# A fitted model's guesses for known or invented materials (not simulated directly)

YPa₆Fe₆S₁₆ (space group Fm3̄m) by ML-r2SCAN meta-GGA => lowest bulk plasmon energy 18.8 eV